Estimated by a model fitted to DFT

| crystal | space group | system | method | result |
|---|---|---|---|---|
| wurtzite gallium nitride | - | Na–F defect pair (Na<sub>Ga</sub>–F<sub>i</sub>) | ML-estimated HSE | E<sub>b</sub> for Na<sub>Ga</sub>′ + F<sub>i</sub>′ -> (Na<sub>Ga</sub>-F<sub>i</sub>)′′ (> 0 is attractive) 0.79 eV |
| Al2O3 | R-3c | W migration by the vacancy mechanism, corundum, on Al's site, paired with a vacancy of Al, charge -2 | surrogate r²SCAN | migration barrier 2.89 eV |